At the ML-r2SCAN+rVV10 level, a neutral bromine monovacancy in Rb4BrClF2 (Imma) (Br-rich) shows an E_form of 4.77 eV.
According to ML-r2SCAN+rVV10, a neutral tellurium monovacancy in SnK2Te3 (P-1) (Te-rich) has an E_form of 0.92 eV.
At the ML-DFT (r2SCAN) level, a neutral oxygen monovacancy in Ta6Sr7O21 (R-3) (O-rich) shows an E_form of 6.42 eV.
According to ML-DFT (r2SCAN), a neutral oxygen monovacancy in Nb6AlSc4CoO24 (P-1) (O-rich) has an E_form of 3.61 eV.
According to ML-DFT (r2SCAN), a neutral vanadium monovacancy in SrV3 (Pm-3n) (V-rich) has an E_form of 1.29 eV.
According to ML-DFT (r2SCAN), a neutral scandium monovacancy in RhRu2ScC (P4/mmm) (Sc-rich) has an E_form of 5.11 eV.
According to ML-DFT (r2SCAN), a neutral zirconium monovacancy in Ni4Zr2Mg3C6 (R-3m) (Zr-rich) has an E_form of 5.24 eV.
At the ML-DFT (r2SCAN) level, a neutral lanthanum monovacancy in PtMgLa4 (F-43m) (La-rich) shows an E_form of 1.52 eV.
According to ML-DFT (r2SCAN), a neutral Se vacancy in La5TiAsSe6 (Pm) (Se-rich) has an E_form of 4.58 eV.
According to ML-DFT (r2SCAN), a neutral N vacancy in Sc4B2N3 (P-3m1) (N-rich) has an E_form of 4.26 eV.
According to ML-DFT (r2SCAN), a neutral molybdenum monovacancy in Mo3K2S4 (R-3) (Mo-rich) has an E_form of 2.65 eV.
According to ML-DFT (r2SCAN), a neutral oxygen monovacancy in CaMgO2 (calcium magnesium oxide) (P3_121) (O-rich) has an E_form of 6.49 eV.
At the ML-DFT (r2SCAN) level, a neutral Pb vacancy in CaPbTeO6 (P312) (Pb-rich) shows an E_form of 7.48 eV.
At the ML-DFT (r2SCAN) level, a neutral magnesium monovacancy in CuMgF6 (R-3) (Mg-rich) shows an E_form of 12.53 eV.
At the ML-DFT (r2SCAN) level, a neutral silicon monovacancy in NbScSi2 (P2_1/m) (Si-rich) shows an E_form of 2.44 eV.
At the ML-DFT (r2SCAN) level, a neutral oxygen monovacancy in Ta3Mo2O10 (P2_1/c) (O-rich) shows an E_form of 5.48 eV.